Output of a DFT surrogate for possibly hypothetical materials (not simulated directly)

With ML-HSE06, we obtain for BaTa2O6 (Pnma, No. 62) an electronic permittivity of 4.26.
With ML-r²SCAN and r²SCAN+rVV10, we obtain for HgS2 (C2, No. 5) an electronic permittivity of 7.41.
Calculations on Sr5Y2Mn2Mo3O20 (P-1, No. 2) with ML-HSE06 yield an electronic permittivity of 4.99.
Calculations on CaCdGa4O8 (P4/nmm, No. 129) with ML-r²SCAN yield an electronic permittivity of 3.75.
With ML-r²SCAN, we obtain for BaY2Ga6Te13 (I-42d, No. 122) an electronic permittivity by r2SCAN of 9.2.
Calculations on Na2LiBiI6 (R3, No. 146) with ML-r²SCAN and r²SCAN+rVV10 yield an electronic permittivity of 4.51.
With ML-r²SCAN, we obtain for CdBeO2 (I-42d, No. 122) an electronic permittivity of 4.23.
With ML-r²SCAN, we obtain for Na2Al2SnS6 (C2/m, No. 12) an electronic permittivity of 5.08.
Calculations on LaKMo2O8 (I-4) with ML-r²SCAN yield an electronic permittivity of 3.66.
With ML-r²SCAN, we obtain for RaSrZr2O6 (P4/mmm, No. 123) an electronic permittivity by r2SCAN of 4.40.
With ML-HSE06, we obtain for TiIn3Sb3PbO13 (Ima2, No. 46) an electronic permittivity of 4.99.
Calculations on K2PbIn2O6 (C2/m) with ML-r²SCAN yield an electronic permittivity by r2SCAN of 3.58.